Surrogate-model predictions

Within estimated r2SCAN+rVV10, a film of Rb₂SnCl₆ (110) on cubic CdS (110) is found to have a work of separation W_sep of 0.22 J/m2.

Within estimated r2SCAN+rVV10, a film of Pd₂B (010) on Cu₃Sn (100) is found to have a work of separation W_sep of 2.36 J/m2.

Within estimated r2SCAN+rVV10, a film of ScB₂ (0001) on Ag (111) is found to have a work of separation W_sep of 2.86 J/m2.

a film of Fe₃Al₂Si₄ (010) on TbMg (100) was studied in estimated r2SCAN+rVV10, where its work of separation W_sep equals 3.22 J/m2.

a film of Al₅C₃N (0001) on CaS (100) was studied in estimated r2SCAN+rVV10, where its work of separation W_sep equals 0.58 J/m2.

a film of Ni₃S₂ (101̄1) on YPd₃ (100) was studied in estimated r2SCAN+rVV10, where its work of separation W_sep equals 2.59 J/m2.

Within estimated r2SCAN+rVV10, Li (110)/NbN (110) (remark: this method has passed no lab check, and failed one on pairs that react) is found to have a work of separation W_sep of 2.51 J/m2.

Within estimated r2SCAN+rVV10, Fm-3m LaSb(100) on Fd-3m HfW2(111) is found to have a work of separation W_sep of 2.53 J/m2.

Pm-3m LiTl(110) on Im-3m Fe(111) was studied in estimated r2SCAN+rVV10, where its work of separation W_sep equals 2.27 J/m2.

Within estimated r2SCAN+rVV10, a film of Rb₂ZnCl₄ (001) on KBr (100) is found to have a work of separation W_sep of 0.23 J/m2.

a film of Sr (101̄0) on AgYTe₂ (001) was studied in estimated r2SCAN+rVV10 (remark: this method failed a lab check: work of separation), where its work of separation W_sep equals 0.8 J/m2.

Within estimated r2SCAN+rVV10, a film of NbAs (101) on HfTe₅ (010) is found to have a work of separation W_sep of 0.7 J/m2.